compound; functional; estimated energy gap of the first layer [eV]
interface of In₀.₁₈₇₅Al₀.₁₂₅Ga₀.₆₈₇₅As₀.₆₂₅P₀.₃₇₅ with InP on InAs(001); ML-HSE06 + spin-orbit coupling; 0.478
interface of In₀.₅Ga₀.₅As with In₀.₃₁₂₅Ga₀.₆₈₇₅As on GaAs(110); ML-HSE06 + spin-orbit coupling; 0.79
interface of In₀.₃₁₂₅Al₀.₆₂₅Ga₀.₀₆₂₅As with Al₀.₂₅Ga₀.₇₅As on AlAs₀.₄₃₇₅Sb₀.₅₆₂₅(001); ML-HSE06 + spin-orbit coupling; 1.46
interface of In₀.₇₅Ga₀.₂₅As with In₀.₆₈₇₅Ga₀.₃₁₂₅P on In₀.₁₂₅Al₀.₈₇₅As(001); ML-HSE06 + spin-orbit coupling; 0.474
In0.1875Ga0.8125Sb/Al0.625Ga0.375Sb on InP(110); ML-HSE06 + spin-orbit coupling; 0.385
interface of GaSb with Al₀.₉₃₇₅Ga₀.₀₆₂₅Sb on InP(001); ML-HSE06 + spin-orbit coupling; 0.66
interface of AlAs₀.₆₂₅Sb₀.₃₇₅ with In₀.₆₈₇₅Ga₀.₃₁₂₅As on GaSb(001); ML-HSE06 + spin-orbit coupling; 1.16
GaAs0.0625Sb0.9375/In0.9375Ga0.0625As0.625P0.375 on InP(001); ML-HSE06 + spin-orbit coupling; 0.65
In0.75Al0.25As/In0.875Ga0.125P on InP(001); ML-HSE06 + spin-orbit coupling; 0.88
AlAs0.1875Sb0.8125/In0.625Al0.375As0.875Sb0.125 on InAs(001); ML-HSE06 + spin-orbit coupling; 1.46
GaSb/In0.5625Al0.4375As on InP(001); ML-HSE06 + spin-orbit coupling; 0.65
In0.5Ga0.5As/CdS0.6875Te0.3125 on GaAs0.125Sb0.875(110); ML-HSE06 + spin-orbit coupling; 0.311